Output of a DFT surrogate for known or invented materials (not calculations).

We ran ML-r2SCAN with HSE06's shift on silicon magnesium oxynitride glass (Si0.59Mg0.41O1.341N0.166) (remark: a learned potential made the glass; this method failed a lab check) and found that its estimated Tauc gap is 5.68 eV.
When Sb0.65Te0.28Ge0.07 glass is calculated with ML-r2SCAN with HSE06's shift (remark: a learned potential made the glass; this method failed a lab check), the estimated Tauc gap is 0.27 eV.
When La0.46Hf0.24Al0.22Si0.08Ox glass is calculated with ML-r2SCAN with HSE06's shift (remark: a learned potential made the glass; this method failed a lab check), the estimated Tauc gap is 5.67 eV.
We ran ML-r2SCAN with HSE06's shift on amorphous Ge16Te60S24 (remark: a learned potential made the glass; this method failed a lab check) and found that its estimated Tauc gap is 0.74 eV.
We ran ML-r2SCAN with HSE06's shift on aluminum hafnium oxynitride glass (Al0.58Hf0.42O0.118N1.061) (remark: a learned potential made the glass; this method failed a lab check) and found that its estimated Tauc gap is 3.31 eV.
We ran ML-r2SCAN with HSE06's shift on amorphous Sb53S30Se17 (remark: a learned potential made the glass; this method failed a lab check) and found that its estimated Tauc gap is 0.85 eV.
When amorphous In47Si43Al10 oxide is calculated with ML-r2SCAN with HSE06's shift (remark: a learned potential made the glass; this method failed a lab check), the estimated Tauc gap is 3.59 eV.
When Hf0.44Ti0.3Al0.26Ox glass is calculated with ML-r2SCAN with HSE06's shift (remark: a learned potential made the glass; this method failed a lab check), the estimated Tauc gap is 4.30 eV.
We ran ML-r2SCAN with HSE06's shift on silicon aluminum yttrium oxynitride glass (Si0.5Al0.31Y0.19O1.407N0.229) (remark: a learned potential made the glass; this method failed a lab check) and found that its estimated Tauc gap is 5.52 eV.
We ran ML-r2SCAN with HSE06's shift on Si0.7La0.15Ge0.15Ox glass (remark: a learned potential made the glass; this method failed a lab check) and found that its estimated Tauc gap is 6.31 eV.
We ran ML-r2SCAN with HSE06's shift on amorphous Sr69Hf31 oxynitride with 11% N (remark: a learned potential made the glass; this method failed a lab check) and found that its estimated Tauc gap is 3.73 eV.
We ran ML-r2SCAN with HSE06's shift on Si0.5Ca0.29La0.21Ox glass (remark: a learned potential made the glass; this method failed a lab check) and found that its estimated Tauc gap is 6.37 eV.
When silicon aluminum oxynitride glass (Si0.9Al0.1O1.78N0.114) is calculated with ML-r2SCAN with HSE06's shift (remark: a learned potential made the glass; this method failed a lab check), the estimated Tauc gap is 6.83 eV.
We ran ML-r2SCAN with HSE06's shift on silicon barium oxynitride glass (Si0.51Ba0.49O1.061N0.299) (remark: a learned potential made the glass; this method failed a lab check) and found that its estimated Tauc gap is 4.36 eV.
We ran ML-r2SCAN with HSE06's shift on silicon aluminum oxynitride glass (Si0.85Al0.15O1.023N0.601) (remark: a learned potential made the glass; this method failed a lab check) and found that its estimated Tauc gap is 5.47 eV.
When Al0.35Si0.33Y0.32Ox glass is calculated with ML-r2SCAN with HSE06's shift (remark: a learned potential made the glass; this method failed a lab check), the estimated Tauc gap is 6.24 eV.
We ran ML-r2SCAN with HSE06's shift on amorphous Al65Ca25Sr10 oxynitride with 59% N (remark: a learned potential made the glass; this method failed a lab check) and found that its estimated Tauc gap is 3.66 eV.
We ran ML-r2SCAN with HSE06's shift on Te0.84Si0.16 glass (remark: a learned potential made the glass; this method failed a lab check) and found that its estimated Tauc gap is 0.74 eV.
We ran ML-r2SCAN with HSE06's shift on Se0.93Ni0.07 glass (remark: a learned potential made the glass; this method failed a lab check) and found that its estimated Tauc gap is 1.41 eV.
When hafnium aluminum oxynitride glass (Hf0.52Al0.48O1.132N0.419) is calculated with ML-r2SCAN with HSE06's shift (remark: a learned potential made the glass; this method failed a lab check), the estimated Tauc gap is 4.07 eV.
We ran ML-r2SCAN with HSE06's shift on amorphous Ta37Si37Mo26 oxide (remark: a learned potential made the glass; this method failed a lab check) and found that its estimated Tauc gap is 4.30 eV.
When amorphous Fe81Al19 oxide is calculated with ML-r2SCAN with HSE06's shift (remark: a learned potential made the glass; this method failed a lab check), the estimated Tauc gap is 3.86 eV.
We ran ML-r2SCAN with HSE06's shift on Hf0.46Al0.31La0.23Ox glass (remark: a learned potential made the glass; this method failed a lab check) and found that its estimated Tauc gap is 5.68 eV.
We ran ML-r2SCAN with HSE06's shift on amorphous Al46Ba29K14Ge11 oxide (remark: a learned potential made the glass; this method failed a lab check) and found that its estimated Tauc gap is 4.89 eV.
When amorphous Si61Co27Li12 oxide is calculated with ML-r2SCAN with HSE06's shift (remark: a learned potential made the glass; this method failed a lab check), the estimated Tauc gap is 4.56 eV.
We ran ML-r2SCAN with HSE06's shift on Se0.41Te0.34Ga0.25 glass (remark: a learned potential made the glass; this method failed a lab check) and found that its estimated Tauc gap is 0.88 eV.
When Sc0.3Ge0.27Y0.26Hf0.17Ox glass is calculated with ML-r2SCAN with HSE06's shift (remark: a learned potential made the glass; this method failed a lab check), the estimated Tauc gap is 5.31 eV.
When Ta0.82Pb0.18Ox glass is calculated with ML-r2SCAN with HSE06's shift (remark: a learned potential made the glass; this method failed a lab check), the estimated Tauc gap is 4.41 eV.
We ran ML-r2SCAN with HSE06's shift on Se0.4Ga0.33Te0.21Ge0.06 glass (remark: a learned potential made the glass; this method failed a lab check) and found that its estimated Tauc gap is 1.18 eV.
We ran ML-r2SCAN with HSE06's shift on Se0.52Sb0.27Zr0.21 glass (remark: a learned potential made the glass; this method failed a lab check) and found that its estimated Tauc gap is 1.29 eV.
When Sc0.5Hf0.4Ti0.1Ox glass is calculated with ML-r2SCAN with HSE06's shift (remark: a learned potential made the glass; this method failed a lab check), the estimated Tauc gap is 4.50 eV.
We ran ML-r2SCAN with HSE06's shift on Ge0.48Te0.21Al0.17Sb0.14 glass (remark: a learned potential made the glass; this method failed a lab check) and found that its estimated Tauc gap is 0.64 eV.